Approximate values from a learned model for real and hypothetical materials:

ML-HSE06 run on C22H32NiO4P2S4 (P-1) finished: predicted band-gap energy = 3.34 eV
ML-HSE06 run on RuMn2P12 (C2/c) finished: predicted band-gap energy = 0.84 eV
ML-HSE06 run on BaGeMo2Pd2F9 (P-1) finished: predicted band-gap energy = 0.74 eV
ML-HSE06 run on NiAgPH3Cl3 (Pc) finished: predicted band-gap energy = 2.95 eV
ML-GW (G₀W₀@r2SCAN) run on Zn3CdHg2S6 (P-1) finished: predicted band-gap energy = 2.11 eV
ML-HSE06 run on NiP4O11 (P21/c) finished: predicted band-gap energy = 6.23 eV
ML-HSE06 run on Er7C2NI12 (P63) (remark: 4f levels left out) finished: predicted band-gap energy = 2.35 eV
ML-DD-r2SCANH with spin-orbit coupling run on InScSrRbS4 (C2/m) finished: predicted band-gap energy = 2.58 eV
ML-GW (G₀W₀@r2SCAN) run on Ta2O5 (C2) finished: predicted band-gap energy = 4.36 eV
ML-HSE06 run on RhRuBi11Al4MnO30 (Pbcm) finished: predicted band-gap energy = 1.33 eV
ML-HSEsol run on Rb3LaCl6 (P21/c) finished: predicted band-gap energy = 6.71 eV
ML-HSE06 run on ordered Ba0.2Sr0.6Ca0.2O (C2/m) finished: predicted band-gap energy = 4.34 eV
ML-HSE06 run on V3CuO8 (C2/m) finished: predicted band-gap energy = 0.93 eV
ML-HSE06 run on OsBa2LiO6 (Fm-3m) finished: predicted band-gap energy = 0.79 eV
ML-HSE06 run on Zn3Ti4Ca2Sb (P-4m2) finished: predicted band-gap energy = 0.00 eV
ML-HSE06 run on GePaO3 (Cm) finished: predicted band-gap energy = 1.31 eV
ML-HSE06 run on Al2YbBCl11 (C2/c) finished: predicted band-gap energy = 3.81 eV
ML-HSE06 run on KNdC2O6 (Pmn21) (remark: 4f levels left out) finished: predicted band-gap energy = 6.41 eV
ML-HSE06 run on Sn15Ge4Mo2O42 (C2/m) finished: predicted band-gap energy = 1.53 eV
ML-HSE06 run on GaPO4 (P3121) finished: predicted band-gap energy = 6.74 eV
ML-HSE06 run on Al7O2F17 (C2) finished: predicted band-gap energy = 7.79 eV
an ML model of an optimally tuned hybrid run on V4CaO11 (C2/m) finished: predicted band-gap energy = 4.54 eV
ML-HSE06 run on AuBa2Te2F2 (P-4m2) finished: predicted band-gap energy = 0.00 eV
ML-HSE06 run on Pb2Rb2Te3 (C2/c) finished: predicted band-gap energy = 1.38 eV
ML-HSE06 run on ordered CdTe0.25Se0.75 (P3m1) finished: predicted band-gap energy = 0.88 eV
ML-HSE06 run on C7H19Br2N3OFeS (Cc) finished: predicted band-gap energy = 4.09 eV
ML-HSE06 run on SnMgBaO4 (Pmc21) finished: predicted band-gap energy = 3.99 eV
ML-HSE06 run on RhNiCdO4 (Imma) finished: predicted band-gap energy = 0.44 eV
ML-HSE06 run on NbBe2N3 (Cc) finished: predicted band-gap energy = 2.78 eV
ML-HSE06 run on SnCs2Sb2S6 (P-3) finished: predicted band-gap energy = 1.95 eV
ML-HSE06 run on ordered Hg0.125Cd0.875GaPS (P1) finished: predicted band-gap energy = 2.03 eV
ML-HSE06 run on Ni2CuTi3P6 (R32) finished: predicted band-gap energy = 0.00 eV